Estimated by a model fitted to DFT

compound; theory; remark; work of separation [J/m²]
KBr(100) [Fm-3m] on K2Se3(110) [Cmc21]; ML-estimated r2SCAN+rVV10; -; 0.2
Hf(10-11) [P63/mmc] on SnSe(010) [Cmcm]; ML-estimated r2SCAN+rVV10; this method failed a lab check: work of separation; 2.7
Im-3m Cs(100) on Fm-3m ThSe(100); ML-estimated r2SCAN+rVV10; -; 0.3
Al(001)–LaAlO3(10−14) (rhombohedral perovskite type) interface; ML-estimated r2SCAN+rVV10; this method failed a lab check: a work of adhesion's change between two substrates; 1.3
NdOCl(001) [P4/nmm] on NbFeSb(110) [F-43m]; ML-estimated r2SCAN+rVV10; -; 0.6
Cu(110) [Fm-3m] on YI3(0001) [R-3]; ML-estimated r2SCAN+rVV10; this method failed a lab check: work of separation; 0.4
SrTiO3(110) [Pm-3m] on Li3N(10-10) [P6/mmm]; ML-estimated r2SCAN+rVV10; -; 0.9
Re(10-10) [P63/mmc] on HfSiS(001) [P4/nmm]; ML-estimated r2SCAN+rVV10; -; 2